# Output of a DFT surrogate

compound	theory	remark	formation energy per atom [eV atom⁻¹]
a-Si0.11C0.62O0.1H0.17 (density 2.102 g/cm³)	ML-r2SCAN+rVV10	a learned potential made the glass	-0.12
amorphous aluminum hafnium oxynitride (Hf/(Al+Hf) = 0.1, N/(N+O) = 0.21)	ML-r2SCAN+rVV10	a learned potential made the glass	-2.84